Estimated by a model fitted to DFT

estimated r2SCAN+rVV10 run on chromia (01-12) covered by tellurium trioxide (01-12) finished: W_sep = 2.1 J m-2
estimated r2SCAN+rVV10 run on Rb2HgO2 (101) covered by platinum digermanide (110) (remark: this method failed a lab check: work of separation) finished: W_sep = 0.5 J m-2
estimated r2SCAN+rVV10 run on thulium (0001) covered by YPt2 (111) finished: W_sep = 3.9 J m-2
estimated r2SCAN+rVV10 run on potassium zinc fluoride (110) covered by nickel monoaluminide (110) (remark: this method failed a lab check: work of separation) finished: W_sep = 0.8 J m-2
estimated r2SCAN+rVV10 run on osmium (0001)/Ru-terminated caesium chloride-type ruthenium monosilicide (111) stack (remark: this method has passed no lab check, and failed one on pairs that react) finished: W_sep = 4.3 J m-2
estimated r2SCAN+rVV10 run on BaMg2Bi2 (0001) covered by YNi2 (111) (remark: this method failed a lab check: work of separation) finished: W_sep = 2.1 J m-2
estimated r2SCAN+rVV10 run on chromium tetraboride (001) covered by thorium (111) finished: W_sep = 3.4 J m-2
estimated r2SCAN+rVV10 run on gold (111)/B-terminated aluminium diboride-type magnesium diboride (10−14) stack (remark: this method has passed no lab check, and failed one on pairs that react) finished: W_sep = 2.2 J m-2
estimated r2SCAN+rVV10 run on barium hydride chloride (001) covered by Nb4N5 (100) (remark: this method failed a lab check: work of separation) finished: W_sep = 0.7 J m-2
estimated r2SCAN+rVV10 run on monoclinic alumina (100) covered by YMg (110) (remark: this method failed a lab check: work of separation) finished: W_sep = 0.7 J m-2
estimated r2SCAN+rVV10 run on β-Co (110) covered by cadmium (0001) finished: W_sep = 2.4 J m-2
estimated r2SCAN+rVV10 run on vanadium phosphide (10-10) covered by ThIr5 (0001) finished: W_sep = 4.2 J m-2